compound, symmetry, functional, high-frequency relative permittivity
Ba2GdSbO6, P2_1/c, ML-DFT-HSE06, 3.83